Output of a DFT surrogate for possibly hypothetical materials (not calculations)

Formula, Space group, Functional, Shear modulus μ [GPa]
Ca1 Ir2 P1 Ta1, "P4/nmm, tetragonal", ML-DFT (r2SCAN), 71